Neural-network predictions for possibly hypothetical materials (not calculations).

Calculations on cesium francium gallium antimonide (Cs₆Fr₃GaSb₄) (P6₃/mmc, #194) with ML-r²SCAN+rVV10 shifted to the HSE06 gap yield a refractive index in the long-wavelength limit of 2.6. With ML-r²SCAN shifted to the HSE06 gap, we obtain for InGaAg2TeSeS2 (P-1) a refractive index in the long-wavelength limit of 2.7. Calculations on MgZnBr4 (R-3m) with ML-r²SCAN+U+rVV10 shifted to the HSE06 gap yield a refractive index in the long-wavelength limit of 1.9. With ML-r²SCAN+U shifted to the HSE06 gap, we obtain for Mg₃TiV₆Se₂O₂₄ (R3, #146) a refractive index in the long-wavelength limit of 2.1. Calculations on RbCeP₄S₄O₈ (P2₁, #4) with ML-r²SCAN+U shifted to the HSE06 gap yield a refractive index in the long-wavelength limit of 1.7. Calculations on C₉H₉N₃O₆RbS₂Pa (P1̄, #2) with ML-r²SCAN+rVV10 shifted to the HSE06 gap yield a refractive index in the long-wavelength limit of 1.8. With ML-r²SCAN shifted to the HSE06 gap, we obtain for cadmium zirconium oxide (Cd₃Zr₂O₇) (I4/mmm, #139) a refractive index in the long-wavelength limit of 2.1. With ML-r²SCAN shifted to the HSE06 gap, we obtain for lithium scandium hafnium oxide (LiScHfO₄) (Imma, #74) a refractive index in the long-wavelength limit of 1.9. With ML-r²SCAN+rVV10 shifted to the HSE06 gap, we obtain for Gd₂As₇H₂I₃BrCl₃ (P3m1, #156) a refractive index in the long-wavelength limit of 2.5. With ML-r²SCAN shifted to the HSE06 gap, we obtain for Sr₂ScO₃F (P4/nmm, #129) a refractive index in the long-wavelength limit of 1.8. With ML-r²SCAN shifted to the HSE06 gap, we obtain for Sr₂Te₂O₅Br₂ (Pc, #7) a refractive index in the long-wavelength limit of 1.9. Calculations on CaMg2H6 (P4/mmm) with ML-r²SCAN shifted to the HSE06 gap yield a refractive index in the long-wavelength limit of 1.9.